Q: What does ML-r2SCANh give for triclinic SrZn₂₁W₇O₄₅ [P1]?
A: The static dielectric constant κ is 17.9.

Q: What does ML-r²SCAN give for orthorhombic Bi₃SbO₇ [Cmcm]?
A: The hole effective mass is 2.32 m_0.